Surrogate-model predictions for possibly hypothetical materials (not simulated directly).

compound & method & interface dipole [eV] \\
\hline
rhombohedral KPrS$_{2}$(10$\bar{1}$4) with an anti-ThCr2Si2-type Gd$_{2}$BiO$_{2}$(101) overlayer & ML-r2SCAN+rVV10 & -0.37 \\
rhombohedral KPrTe$_{2}$(10$\bar{1}$4) with an orthorhombic TiSi(210) overlayer, coincidence cell 2 & ML-r2SCAN+rVV10 & 0.72 \\
orthorhombic CsPbBr$_{3}$(010) with an orthorhombic AgCuS(010) overlayer & ML-r2SCAN+rVV10 & 0.17 \\
Pbam PbZrO3(100) on P63mc AlN(10-10) & ML-r2SCAN+rVV10 & -0.43 \\
cubic SrTiO$_{3}$(110) with a cubic Ca(110) overlayer & ML-r2SCAN+rVV10 & -1.00 \\
orthorhombic PbCl$_{2}$(100) with a cubic antiperovskite Ca$_{3}$PN(100) overlayer, coincidence cell 2 & ML-r2SCAN+rVV10 & -2.23 \\
cubic AlP(110) with a hexagonal PtSn(10$\bar{1}$0) overlayer & ML-r2SCAN+rVV10 & -0.35 \\
cubic BeSe(111)A with an orthorhombic Mo$_{2}$C(101) overlayer & ML-r2SCAN+rVV10 & -0.10 \\
orthorhombic AlInN$_{2}$(100) [wurtzite (11-20)] with a cubic V$_{3}$Ge(100) overlayer & ML-r2SCAN+rVV10 & -0.09 \\
P42/mnm MoO2(100) on P-3m1 La2O2S(0001) & ML-r2SCAN+rVV10 & 2.05 \\
monoclinic Ga$_{4}$GeO$_{8}$(001) with an orthorhombic Cr$_{3}$C$_{2}$(001) overlayer & ML-r2SCAN+rVV10 & -0.93 \\
cubic MgSe(100) with a bcc Na(110) overlayer & ML-r2SCAN+rVV10 & 0.06 \\